Surrogate-model predictions (not first-principles results).

Within ML-r2SCAN+rVV10, a film of Sn(110) (I41/amd) on CdSnP2(100) (I-42d) (remark: this method failed a lab check) is found to have a work of separation (WoS) of 1.0 J m-2.
amorphous Hf62Ni17Si11Al10 oxide was studied in ML-r2SCAN+rVV10 (remark: a learned potential made the glass), where its elastic modulus (E) equals 135 GPa.
Within ML-r2SCAN with HSE06's shift, amorphous lanthanum scandium zirconium yttrium oxide (La0.54Sc0.24Zr0.12Y0.1O1.56) (remark: a learned potential made the glass; this method failed a lab check) is found to have an estimated Tauc gap of 5.2 eV.
Within ML-r²SCAN, a dilute Sb solute in W (Pm-3n) is found to have an E_sol relative to the pure solute element of 1.9 eV.
Lu2CuPdO6 (P21/c) was studied in ML-r²SCAN, where its estimated E_gap equals 0.7 eV.
Within ML-r²SCAN, Sc3Zn3N (Fd-3m) is found to have a resistivity ρ at 300 K of 97 μΩ cm.
Within ML-r2SCAN+rVV10, KTl2VSe4 (I-42m) is found to have a mh of 0.8 m₀.
Within ML-r²SCAN, YZrNiO5 (P-1) is found to have a bulk modulus K of 154 GPa.